# Values estimated by a neural network for real and hypothetical materials

[ML-HSE06 with spin–orbit coupling] GaAs0.5Sb0.5/MgSe heterostructure, (001) orientation, at the in-plane lattice constant of GaAs (remark: this method failed a lab check): CBO (MgSe relative to GaAs0.5Sb0.5) = 0.18 eV
[ML-HSE06 with spin–orbit coupling] AlAs0.1875Sb0.8125/In0.875Al0.0625Ga0.0625P on InP(001) (remark: this method failed a lab check): CBO (In0.875Al0.0625Ga0.0625P relative to AlAs0.1875Sb0.8125) = -0.51 eV
[ML-HSE06 with spin–orbit coupling] Al0.125Ga0.875Sb/CdSe heterostructure, (001) orientation, at the in-plane lattice constant of InP (remark: this method failed a lab check): CBO (CdSe relative to Al0.125Ga0.875Sb) = -0.97 eV
[ML-HSE06 with spin–orbit coupling] In0.75Al0.25As/In0.0625Al0.9375As0.4375Sb0.5625 on GaSb(001) (remark: this method failed a lab check): CBO (In0.0625Al0.9375As0.4375Sb0.5625 relative to In0.75Al0.25As) = 0.84 eV
[ML-HSE06 with spin–orbit coupling] Hg0.1875Mg0.8125S/GaAs0.8125P0.0625Sb0.125 heterostructure, (001) orientation, at the in-plane lattice constant of GaAs0.875P0.125 (remark: this method failed a lab check): CBO (GaAs0.8125P0.0625Sb0.125 relative to Hg0.1875Mg0.8125S) = 0.13 eV
[ML-HSE06 with spin–orbit coupling] In0.8125Ga0.1875As/In0.3125Ga0.6875P on InP(001) (remark: this method failed a lab check): CBO (In0.3125Ga0.6875P relative to In0.8125Ga0.1875As) = 0.65 eV
[ML-HSE06 with spin–orbit coupling] In0.0625Al0.9375As0.25Sb0.75/In0.125Ga0.875As0.3125Sb0.6875 heterostructure, (001) orientation, at the in-plane lattice constant of InP (remark: this method failed a lab check): CBO (In0.125Ga0.875As0.3125Sb0.6875 relative to In0.0625Al0.9375As0.25Sb0.75) = -0.34 eV
[ML-HSE06 with spin–orbit coupling] Hg0.0625Cd0.9375S0.3125Se0.5Te0.1875/In0.8125Al0.1875As heterostructure, (001) orientation, at the in-plane lattice constant of AlP0.3125Sb0.6875 (remark: this method failed a lab check): CBO (In0.8125Al0.1875As relative to Hg0.0625Cd0.9375S0.3125Se0.5Te0.1875) = 0.09 eV
[ML-HSE06 with spin–orbit coupling] In0.1875Al0.8125As0.125P0.875/Hg0.125Mg0.875S on Ge(110) (remark: this method failed a lab check): CBO (Hg0.125Mg0.875S relative to In0.1875Al0.8125As0.125P0.875) = -0.14 eV
[ML-HSE06 with spin–orbit coupling] Si0.125Ge0.875/Sn heterostructure, (001) orientation, at the in-plane lattice constant of InAs (remark: this method failed a lab check): CBO (Sn relative to Si0.125Ge0.875) = 0.53 eV
[ML-HSE06 with spin–orbit coupling] In0.125Ga0.875As/Al0.125Ga0.875As0.6875Sb0.3125 heterostructure, (001) orientation, at the in-plane lattice constant of GaAs (remark: this method failed a lab check): CBO (Al0.125Ga0.875As0.6875Sb0.3125 relative to In0.125Ga0.875As) = 0.32 eV
[ML-HSE06 with spin–orbit coupling] InP/Al0.4375Ga0.5625As heterostructure, (110) orientation, at the in-plane lattice constant of AlP (remark: this method failed a lab check): CBO (Al0.4375Ga0.5625As relative to InP) = 0.47 eV
[ML-HSE06 with spin–orbit coupling] In0.5Ga0.5As0.0625Sb0.9375/GaAs0.3125Sb0.6875 heterostructure, (001) orientation, at the in-plane lattice constant of InP (remark: this method failed a lab check): CBO (GaAs0.3125Sb0.6875 relative to In0.5Ga0.5As0.0625Sb0.9375) = 0.00 eV
[ML-HSE06 with spin–orbit coupling] In0.875Al0.125As0.3125P0.6875/Al0.8125Ga0.1875P heterostructure, (001) orientation, at the in-plane lattice constant of GaAs (remark: this method failed a lab check): CBO (Al0.8125Ga0.1875P relative to In0.875Al0.125As0.3125P0.6875) = -0.07 eV
[ML-HSE06 with spin–orbit coupling] InAs0.4375P0.5625/GaAs0.5Sb0.5 heterostructure, (001) orientation, at the in-plane lattice constant of InP (remark: this method failed a lab check): CBO (GaAs0.5Sb0.5 relative to InAs0.4375P0.5625) = 0.36 eV
[ML-HSE06 with spin–orbit coupling] Si0.46875Ge0.53125/Si0.875Ge0.125 heterostructure, (001) orientation, at the in-plane lattice constant of Si (remark: this method failed a lab check): CBO (Si0.875Ge0.125 relative to Si0.46875Ge0.53125) = -0.15 eV
[ML-HSE06 with spin–orbit coupling] GaAs0.1875Sb0.8125/In0.6875Al0.125Ga0.1875As on GaAs0.375Sb0.625(001) (remark: this method failed a lab check): CBO (In0.6875Al0.125Ga0.1875As relative to GaAs0.1875Sb0.8125) = -0.60 eV
[ML-HSE06 with spin–orbit coupling] AlAs/AlAs0.25P0.75 on GaAs(110) (remark: this method failed a lab check): CBO (AlAs0.25P0.75 relative to AlAs) = -0.23 eV
[ML-HSE06 with spin–orbit coupling] In0.0625Ga0.9375As0.75P0.25/In0.4375Al0.5625As heterostructure, (001) orientation, at the in-plane lattice constant of GaAs (remark: this method failed a lab check): CBO (In0.4375Al0.5625As relative to In0.0625Ga0.9375As0.75P0.25) = 0.13 eV
[ML-HSE06 with spin–orbit coupling] In0.75Ga0.25As/InAs0.625P0.375 heterostructure, (001) orientation, at the in-plane lattice constant of InP (remark: this method failed a lab check): CBO (InAs0.625P0.375 relative to In0.75Ga0.25As) = 0.13 eV
[ML-HSE06 with spin–orbit coupling] In0.4375Ga0.5625As0.4375Sb0.5625/Al0.75Ga0.25Sb heterostructure, (001) orientation, at the in-plane lattice constant of InAs0.1875P0.8125 (remark: this method failed a lab check): CBO (Al0.75Ga0.25Sb relative to In0.4375Ga0.5625As0.4375Sb0.5625) = 0.59 eV
[ML-HSE06 with spin–orbit coupling] Al0.3125Ga0.6875Sb/AlSb heterostructure, (001) orientation, at the in-plane lattice constant of In0.625Al0.375As (remark: this method failed a lab check): CBO (AlSb relative to Al0.3125Ga0.6875Sb) = -0.09 eV
[ML-HSE06 with spin–orbit coupling] In0.75Al0.25P/In0.9375Ga0.0625As0.375P0.625 on InP(001) (remark: this method failed a lab check): CBO (In0.9375Ga0.0625As0.375P0.625 relative to In0.75Al0.25P) = -0.52 eV
[ML-HSE06 with spin–orbit coupling] In0.4375Ga0.5625Sb/In0.8125Al0.1875As heterostructure, (001) orientation, at the in-plane lattice constant of InAs (remark: this method failed a lab check): CBO (In0.8125Al0.1875As relative to In0.4375Ga0.5625Sb) = -0.56 eV